Surrogate-model predictions

trigonal CaMg₂Bi₂(0001)/rhombohedral UO₂F₂(0001) stack / ML-estimated r²SCAN+rVV10 / work of separation (WoS): 0.78 J/m²
P-31m SrSb2O6(10-11) on R-3m KErS2(0001) / ML-estimated r²SCAN+rVV10 / work of separation (WoS): 0.44 J/m²
cubic AuZn(110)/tetragonal Hf₂Si(001) stack / ML-estimated r²SCAN+rVV10 / work of separation (WoS): 3.82 J/m²
orthorhombic Sc₂S₃(001)/rhombohedral NdAlO₃(101̄4) stack / ML-estimated r²SCAN+rVV10 / work of separation (WoS): 1.07 J/m²
Cmcm TaB(001) on Fm-3m NbN(100) / ML-estimated r²SCAN+rVV10 / work of separation (WoS): 3.78 J/m²
trigonal Ta₂C(0001)/hexagonal ZnO(0001)A stack / ML-estimated r²SCAN+rVV10 (remark: this method failed a lab check: work of separation) / work of separation (WoS): 4.28 J/m²
R-3m BaTiF6(10-10) on Fm-3m PbTe(100) / ML-estimated r²SCAN+rVV10 / work of separation (WoS): 0.19 J/m²
tetragonal CsAgO(110)/rhombohedral CuAlO₂(011̄2) stack / ML-estimated r²SCAN+rVV10 / work of separation (WoS): 0.46 J/m²
hexagonal ZrB₂(101̄1)/cubic NbN(100) stack / ML-estimated r²SCAN+rVV10 / work of separation (WoS): 2.66 J/m²
trigonal Co₂AlSi₂(0001)/cubic Mg₂Ge(111) stack / ML-estimated r²SCAN+rVV10 (remark: this method failed a lab check: work of separation) / work of separation (WoS): 1.36 J/m²
cubic ScB₁₂(110)/cubic TiTc(110) stack / ML-estimated r²SCAN+rVV10 / work of separation (WoS): 5.44 J/m²
tetragonal Mo₅Ge₃(101)/orthorhombic CrB₄(001) stack / ML-estimated r²SCAN+rVV10 / work of separation (WoS): 3.98 J/m²
hexagonal Sr(101̄1)/tetragonal Fe₂B(101) stack / ML-estimated r²SCAN+rVV10 / work of separation (WoS): 2.12 J/m²
P6/mmm FeSn(20-21) on Cmcm SrSn(010) / ML-estimated r²SCAN+rVV10 / work of separation (WoS): 1.09 J/m²
cubic Cu(110)/monoclinic SrAl₄O₇(110) stack / ML-estimated r²SCAN+rVV10 (remark: this method failed a lab check: work of separation) / work of separation (WoS): 1.45 J/m²
monoclinic Al₂O₃(100)/cubic YNiBi(100) stack / ML-estimated r²SCAN+rVV10 / work of separation (WoS): 0.69 J/m²